Machine-learning estimates (not simulated directly).

CaNd2O10Si3 (Pnma) by ML-r²SCAN (remark: without LO-TO splitting) => top zone-centre optical mode 1089 cm⁻¹
Tl(0001) bonded to LaScO3(100) by ML-r2SCAN+rVV10 (remark: this method failed a lab check) => work of separation 0.60 J m⁻²
ZrGa2Si2 (I4/mmm), (103) surface by an ML model of the study of adsorption in HSE06 (starting from r2SCAN's structures) => adsorption energy E_ads of CH3 calculated with the HSE06 hybrid functional 0.43 eV
calcium titanium silicide Ca3Ti2Si3 (P63/mcm), (10-10)-oriented surface by ML-GGA-PBEsol => surface energy γ 0.99 J m⁻²
MnGaSi (Fdd2), at 300 K by ML-r²SCAN => lattice thermal conductivity without isotope scattering 8.9 W m-1 K-1
crystalline Sc3YC4 gate on a-Al2O3 by ML-r²SCAN (remark: a learned potential made the glass) => ideal work of separation with unrelaxed surfaces 3.71 J m⁻²
O8PaRbSb2 (P-3) by ML-HSE => estimated E_gap 4.52 eV
K2Sb3Te6(10-1) surface (C2/m) by ML-r2SCAN+rVV10 => E_vac − EF 4.63 eV
intermetallic VCo2Rh (P4/mmm) by ML-r²SCAN => plasma frequency 4.43 eV
RuPdAs (F-43m), Ru and As on each other's sites, charge: 0 by ML-r²SCAN => total energy change on exchanging the positions of two nearby atoms 3.06 eV
Mo(110) contact to single-layer GeS by ML-r2SCAN+rVV10 => work of separation without relaxation 4.21 J m⁻²
amorphous Hf0.56Si0.27Ti0.12La0.05O1.97 by ML-r2SCAN+rVV10 (remark: a learned potential made the glass) => formation energy -3.46 eV per atom
CdSiP2 (Pca21) by ML-r²SCAN => ε∞ 9.5
intermetallic YMn6Pb6(20-21) surface (P6/mmm) by ML-r²SCAN => E_vac − EF 4.00 eV
AsSi (R3m) by ML-r²SCAN => bulk modulus K 28.4 GPa
CoSi2(110) contact to single-layer arsenene by ML-r2SCAN+rVV10 with HSE06 band edges (remark: this method failed a lab check) => n-type barrier height 0.74 eV